Note: every value here is a machine-learned estimate of the named method's result; none was calculated or measured. Some random noise has been added.

The ML-estimated HSE06 value of the neutral-state binding energy for one Na atom in an interstitial position and Y at a site normally held by In side by side in In2O3 (Ia-3) is 0.7 eV.
ML-estimated r2SCAN+rVV10 predicts the work of separation (relaxed separated slabs minus the joined interface, per unit area, with the impurity on its preferred side) for Ag(111) on Ta-ended TaB2(0001) (aluminium diboride structure) with Ti at 5.2 atoms per nm² trapped beneath the film (remark: this method has passed no lab check, and failed one on pairs that react) to be about 3.9 J/m².
The ML-estimated HSE06 data give the neutral-pair binding energy (positive when the pair is more stable than its separate neutral parts) for the Nb_Ge substitutional defect in the first coordination shell of a single W interstitial in Ge (Fd-3m) as 1.9 eV.
Turning to a complex of the H_i defect and Co at an interstitial site at nearest-neighbour separation in CdTe, the ML-estimated HSE06 pair binding energy (neutral charge states, negative if unbound) amounts to about 2.3 eV.
The ML-estimated r2SCAN prediction for the segregation energy per atom (most stable interface position minus a position inside the semiconductor) of Ga substituting for Si at the interface of Si(110) with an overlayer of Nb (remark: an idealized interface) is about -0.6 eV.
Applied to Nb at a site normally held by In with an extra Au atom between lattice sites as its nearest neighbour in InGaZnO4 (P2/m), ML-estimated HSE06 gives the defect binding energy (pair and separate parts all uncharged, positive means bound) as about 0.9 eV.
In this work, the work of separation after relaxation for rutile-type MgF2(110) coated with Ag(001), with Cl at an areal density of 3.0 nm^-2 at the boundary (remark: this method failed a lab check: a work of adhesion's change between two substrates) at the ML-estimated r2SCAN+rVV10 level is 0.52 J/m2.
For reference, the ML-estimated r2SCAN solute segregation energy (energy with the dopant at its preferred interface site less that with it in the semiconductor) for a single N atom replacing Si at the interface of Ir (fcc) on Si(110) (remark: an idealized interface) is -4.1 eV.
The short answer is that the ML-estimated HSE06 incremental binding energy (separate cluster and interstitial minus the combined complex, all neutral) for the In2V cluster in germanium after capturing an interstitial Ta atom is 2.2 eV.
Evaluating the dopant segregation energy (best interface site relative to the semiconductor interior, negative if the interface is preferred) for the amorphous Al0.6Hf0.4O1.7/SiGe(001) interface with a substitutional S atom (remark: an idealized interface; a learned potential made the glass) with ML-estimated r2SCAN gives -1.2 eV.
ML-estimated r2SCAN+rVV10 | Mo(110) on NbB(111) (CrB structure) with 1/3 ML of N trapped beneath the film (remark: this method has passed no lab check, and failed one on pairs that react) | work of separation after relaxation | 4.17 J/m2
The table lists the ML-estimated HSE06 neutral-pair binding energy for a defect pair in silicon with Cd substituting for Si next to Cl at an interstitial site as 1.14 eV.
If ML-estimated HSE06 is used for Si (Fd-3m) containing one Li atom in place of a host Si atom and one Al atom in an interstitial position as nearest neighbours, the resulting binding energy (separated minus paired, all defects neutral) is 4.8 eV.
Modelling a dopant-vacancy complex of composition B2V in Si (Fd-3m) after capturing interstitial N with ML-estimated HSE06, one finds that the interstitial binding energy (relative to the existing neutral cluster and a distant neutral interstitial, positive if bound) is about 3.2 eV.
